ML-r2SCAN+rVV10 with HSE06 band edges gives rhombohedral Sb2Te2Se(0001) on a cubic PbS(110) substrate a barrier height for holes going from Sb2Te2Se to PbS of -0.16 eV.

ML-r2SCAN gives a dilute Ga solute in Sn in Fd-3m a solution energy referenced to the solute's elemental chemical potential of 0.20 eV.

ML-r2SCAN gives Sn5Bi in P6/mmm an estimated band-gap energy of 0.00 eV.

ML-r2SCAN predicts that the (0001) Hf4Ni5Sn surface in R-3m has a work function Φ of 4.63 eV.

ML-r2SCAN predicts that a neutral As vacancy in ordered Ga0.875Al0.125As in F-43m (As-rich) has a formation energy of 3.84 eV.

ML-r2SCAN predicts that ordered Hf0.5Zr0.5PdCuAl in P-4m2 has a ΔH_f of -0.59 eV per atom.

ML-r2SCAN gives ordered In0.75Ga0.25Se0.25S0.75 in Pm a r2SCAN electronic dielectric constant of 7.62.

ML-r2SCAN predicts that amorphous 86.3HfO2-5.3B2O3-8.4SiO2 (mol%) (remark: a learned potential made the glass) has a static relative permittivity of 16.1.

ML-HSE06 gives Ti2BRuO7 in Pm an estimated band-gap energy of 1.59 eV.

ML-r2SCAN predicts that the VGe2/c-BN(110) interface has an interfacial energy σ of 3.59 J/m².

ML-r2SCAN+rVV10 with HSE06 band edges gives cubic IrP3(110) on a cubic PrN(100) substrate (remark: 4f levels left out) a barrier height for holes going from IrP3 to PrN of 1.09 eV.

ML-r2SCAN gives La2Ni6Bi in Fm-3m an intraband plasma frequency of 2.79 eV.